Rough figures, taken from calculations and perturbed at random.

We consider B in place of Ge or Si at the interface of Si0.5Ge0.5 on Si(111) (0.65×10¹⁴ per cm²) (remark: the alloy is an ordered stand-in), for which the approximate r2SCAN dopant segregation energy (interface minus Si bulk) is -0.22 eV.
Question: For TiNBr on SnS (remark: unreliable, as it has next to no gap), what is the barrier height for electrons going from SnS to TiNBr in approximate r²SCAN+rVV10 with HSE06 band edges? Answer: about -1.4 eV.
As for Si$_{0.5}$Ge$_{0.5}$ on Ge(001) with a substitutional Sb impurity (Ge or Si site) at the interface (2D concentration of 1.55×10¹⁴ atoms per cm²) (remark: the alloy is an ordered stand-in), the ΔE for impurity transfer (bulk Ge → bulk Si$_{0.5}$Ge$_{0.5}$) with approximate HSE06 comes out at about -0.2 eV.
Within the approximate HSE06 + spin-orbit coupling approximation, the barrier height for electrons going from In$_{0.25}$Al$_{0.3125}$Ga$_{0.4375}$P to In$_{0.4375}$Ga$_{0.5625}$As for In0.25Al0.3125Ga0.4375P/In0.4375Ga0.5625As on GaAs(001) takes the value -0.47 eV.
The approximate PBE0 (-1/0) acceptor level above the valence band for La on Ca's site next to interstitial F in CaF2 (Fm-3m) (remark: the host may rearrange around La_Ca–F_i(-1)) is about 9.4 eV.
Method: approximate r2SCAN; property: ΔE (main interface site → interfacial interstitial site); structure: interstitial H at the GaAs/Ge(110) interface (2D concentration of 1.46×10¹⁴ atoms per cm²) (remark: another sort of site lies lower); value: about -0.02 eV.
Result for substitutional B on the Al or Ga site at the Al$_{0.25}$Ga$_{0.75}$N/GaN(0001) heterointerface (2D concentration of 0.71×10¹⁴ atoms per cm²), approximate r2SCAN level, E(solute at interface) − E(solute in bulk GaN): about 0.1 eV.
With exchange and correlation described by approximate r2SCAN, the upper limit of the migration energy for three-dimensional diffusion for Ge hopping between interstitial positions in β-Ga$_{2}$O$_{3}$ (q = +4) (remark: In r2SCAN a form with the displaced host atom further from the guest, or the host further rearranged, lies up to 0.1 eV below the lowest compact form) is about 2.16 eV.
If approximate HSE06 is used for the In–vacancy pair moving on the C sublattice in diamond-cubic C (q = +1) (remark: At the highest saddle the closed shell isn't the lowest electronic state), the resulting E$_{m}$ (3D) is about 11.85 eV.
